Estimates for ideal, clean interfaces

ML-predicted r2SCAN+rVV10 predicts that a CaF2-type nickel disilicide (110)/antifluorite sodium oxide (110) stack (remark: this method failed a lab check: work of separation) has a work of separation of 1.8 J/m². ML-predicted r2SCAN+rVV10 predicts that a cubic Mo₃Ge (100)/trigonal lanthanum oxysulfide (0001) stack (remark: this method failed a lab check: work of separation) has a work of separation of 1.4 J/m². ML-predicted r2SCAN+rVV10 predicts that P4/mmm CuAu(001) on P-4m2 InGaAs2(100) [zincblende (110)] (remark: this method failed a lab check: work of separation) has a work of separation of 2 J/m². ML-predicted r2SCAN+rVV10 predicts that a cubic scandium trialuminide (111)/orthorhombic dinickel silicide (001) stack has a work of separation of 3.2 J/m². ML-predicted r2SCAN+rVV10 predicts that I4/mmm Pa(110) on Ccce AuSn4(001) has a work of separation of 2.4 J/m². ML-predicted r2SCAN+rVV10 gives an orthorhombic LaRh (010)/hexagonal chromium aluminum carbide (0001) stack a work of separation of 2.8 J/m². ML-predicted r2SCAN+rVV10 gives a monoclinic Pd₇Se₂ (100)/AlB2-type ThNi₂ (0001) stack a work of separation of 3.5 J/m². ML-predicted r2SCAN+rVV10 gives a hexagonal titanium (0001)/orthorhombic YGe₃ (001) stack a work of separation of 3.5 J/m². ML-predicted r2SCAN+rVV10 predicts that a cubic YZn (100)/cubic scandium dodecaboride (100) stack has a work of separation of 3.9 J/m². ML-predicted r2SCAN+rVV10 gives a monoclinic cobalt monogermanide (001)/α-NdB₃O₆ (101̄) stack (remark: this method failed a lab check: work of separation) a work of separation of 1 J/m². ML-predicted r2SCAN+rVV10 predicts that a hexagonal PtSb (101̄1)/cubic ZrIr₃ (100) stack has a work of separation of 3.4 J/m². ML-predicted r2SCAN+rVV10 predicts that a cubic SrTl (111)/tetragonal BaCu₂O₂ (100) stack (remark: this method failed a lab check: work of separation) has a work of separation of 1.2 J/m².